| compound | symmetry | theory | remark | result |
|---|---|---|---|---|
| Pd₃Cu₂₁Ag₂Rh₁₀ | #12 | ML-DFT (PBEsol) | - | shear modulus 65 GPa |
| Gd₂NbNi₃O₁₃ | #31 | ML-r2SCAN meta-GGA | - | formation energy -1.92 eV per atom |
| Pt₂Si/ZnTe(110) metal-semiconductor junction | - | ML-r2SCAN meta-GGA | - | interface energy 1.03 J/m² |
| Ba₂La(CO₃)₃F | #11 | ML-HSE06 hybrid DFT | - | predicted band gap 6.65 eV |
| SrY₈MgS₁₄ | #19 | ML-r2SCAN meta-GGA | without LO-TO splitting | highest zone-center phonon 362 cm⁻¹ |
| RbF | P-4m2 | ML-r2SCAN meta-GGA | - | electronic permittivity by r2SCAN 2.06 |
| Ca3Cd3Sb2I3Br3 | C2 | ML-r2SCAN+rVV10 | - | shear modulus 7.8 GPa |
| interface of In₀.₅₆₂₅Al₀.₄₃₇₅As₀.₄₃₇₅P₀.₅₆₂₅ with InAs, strained to In₀.₅₆₂₅Ga₀.₄₃₇₅As (110) | - | ML-HSE06 + SOC | this method failed a lab check | electron barrier from the first layer into the second -0.65 eV |